# Approximate values from a learned model for materials that may not exist

We ran ML-r2SCAN on rhombohedral BaAg₂Au (space group R3m) and found that its DOS at the Fermi level is 0.305 per eV per atom.